Estimates for ideal, clean interfaces

{"compound": "Hf2N2S(0001) deposited on Mg2Sn(111)", "method": "surrogate r²SCAN+rVV10", "work of separation [J/m²]": 0.9}
{"compound": "NdPt2(110) deposited on InGaP2(100) [zincblende (110)]", "method": "surrogate r²SCAN+rVV10", "remark": "this method failed a lab check: work of separation", "work of separation [J/m²]": 2.17}
{"compound": "Li(111) deposited on Lu2Si2O7(010)", "method": "surrogate r²SCAN+rVV10", "remark": "this method failed a lab check: work of separation", "work of separation [J/m²]": 1.51}
{"compound": "TiSe(10-10) deposited on ZnSiO3(010)", "method": "surrogate r²SCAN+rVV10", "remark": "this method failed a lab check: work of separation", "work of separation [J/m²]": 0.67}
{"compound": "TiAl(101) coating on MoC(10−11) (tungsten carbide structure)", "method": "surrogate r²SCAN+rVV10", "remark": "this method has passed no lab check, and failed one on pairs that react", "work of separation [J/m²]": 3.77}
{"compound": "NdCd(100) deposited on TmMg(100)", "method": "surrogate r²SCAN+rVV10", "work of separation [J/m²]": 2.74}
{"compound": "V8N(110) deposited on VH2(110)", "method": "surrogate r²SCAN+rVV10", "work of separation [J/m²]": 4.46}
{"compound": "Li(110) coating on Y2SiO5(−111) (X2 oxyorthosilicate structure)", "method": "surrogate r²SCAN+rVV10", "remark": "this method failed a lab check: a work of adhesion's change between two substrates", "work of separation [J/m²]": 1.22}
{"compound": "BeTe(100) deposited on SrTiO3(110)", "method": "surrogate r²SCAN+rVV10", "work of separation [J/m²]": 1.43}
{"compound": "TaN(10-10) [P-6m2] deposited on RbO(001)", "method": "surrogate r²SCAN+rVV10", "remark": "this method failed a lab check: work of separation", "work of separation [J/m²]": 0.55}
{"compound": "Cu15Si4(100) deposited on SiC2N4(100)", "method": "surrogate r²SCAN+rVV10", "remark": "this method failed a lab check: work of separation", "work of separation [J/m²]": 0.92}
{"compound": "P63/mmc Mg(10-10) on I4/mmm Sr2ZnN2(001)", "method": "surrogate r²SCAN+rVV10", "remark": "this method failed a lab check: work of separation", "work of separation [J/m²]": 0.91}
{"compound": "Na(110) coating on N-terminated Ti3AlN(001) (antiperovskite structure)", "method": "surrogate r²SCAN+rVV10", "remark": "this method has passed no lab check, and failed one on pairs that react", "work of separation [J/m²]": 0.84}
{"compound": "Sb(0001) deposited on Bi2O3(010)", "method": "surrogate r²SCAN+rVV10", "remark": "this method failed a lab check: work of separation", "work of separation [J/m²]": 0.27}
{"compound": "I4/mmm WSi2(110) on I4/mmm TiGa3(101)", "method": "surrogate r²SCAN+rVV10", "work of separation [J/m²]": 3.22}
{"compound": "P63/mmc K3Bi(0001) on R-3c LaAlO3(0001)", "method": "surrogate r²SCAN+rVV10", "work of separation [J/m²]": 0.79}
{"compound": "Sr(111) coating on Li2CO3(001) (zabuyelite structure)", "method": "surrogate r²SCAN+rVV10", "remark": "this method failed a lab check: a work of adhesion's change between two substrates", "work of separation [J/m²]": 0.52}
{"compound": "VTc(111) deposited on VNi3(112)", "method": "surrogate r²SCAN+rVV10", "work of separation [J/m²]": 4.49}
{"compound": "Hf(0001) deposited on RbCl(100)", "method": "surrogate r²SCAN+rVV10", "remark": "this method failed a lab check: work of separation", "work of separation [J/m²]": 0.43}
{"compound": "XeF4(10-2) deposited on YScO3(100)", "method": "surrogate r²SCAN+rVV10", "work of separation [J/m²]": 2.06}
{"compound": "P4/mbm V3B2(110) on P-6m2 MoP(0001)", "method": "surrogate r²SCAN+rVV10", "work of separation [J/m²]": 5.65}
{"compound": "Fm-3m Ca(111) on P-6m2 LiPd(10-10)", "method": "surrogate r²SCAN+rVV10", "work of separation [J/m²]": 2.62}
{"compound": "Fe3Al(100) deposited on CuAu(110)", "method": "surrogate r²SCAN+rVV10", "work of separation [J/m²]": 3.25}
{"compound": "SiO2(100) [P41212] deposited on Rb2O(110)", "method": "surrogate r²SCAN+rVV10", "work of separation [J/m²]": 3.62}